Q: What does ML-r2SCAN+rVV10 give for F16TiY4 (space group P21)?
A: The electron effective mass is 32 m_e.

Q: What does ML-r2SCAN give for C11H11BrO2 (space group P-1)?
A: The electron effective mass is 6 m_e.

Q: What does ML-r2SCAN give for Al10Ga3In3N16 (space group Cm)?
A: The electron effective mass is 0.3 m_e.

Q: What does ML-r2SCAN give for Sr3H4C14S8N8 (space group C2/c)?
A: The electron effective mass is 5 m_e.

Q: What does ML-r2SCAN+rVV10 give for AuBiHfTe4 (space group C2/m)?
A: The electron effective mass is 0.4 m_e.

Q: What does ML-r2SCAN give for O4Pm2SeSi (space group Pbcm)?
A: The electron effective mass is 1.5 m_e.

Task: estimate the ML-r2SCAN+U result for HfMoO6Sr2 (space group P-1).
Answer: electron effective mass 0.8 m_e

Q: What does ML-r2SCAN give for Bi2Mo3O12 (space group P21/c)?
A: The electron effective mass is 3 m_e.

Task: estimate the ML-r2SCAN+rVV10 result for Ce2CoCs2MnS6 (space group P63/mmc).
Answer: electron effective mass 6 m_e

Q: What does ML-r2SCAN+rVV10 give for CsF4RbZn (space group P21/m)?
A: The electron effective mass is 0.5 m_e.

Task: estimate the ML-r2SCAN result for MgMo6O12 (space group R-3).
Answer: electron effective mass 10 m_e

Q: What does ML-r2SCAN+U give for AsMnO6Sb (space group Pbcn)?
A: The electron effective mass is 0.3 m_e.